Properties predicted by machine learning for materials that may not exist (not calculations).

ML-r2SCAN+U run on Ti5Mn6In2Tc3O24 in C2 finished: predicted VBM–CBM gap = 1.34 eV